Predictions of a model fitted to DFT for real and hypothetical materials

With ML-r2SCAN+rVV10, we obtain for Cs2AlCuHg2Br8 [C2221] a conduction-band effective mass of 0.52 mₑ.
Calculations on Cs6CdBr6Cl2 [Fm-3m] with ML-r2SCAN+rVV10 yield a conduction-band effective mass of 0.52 mₑ.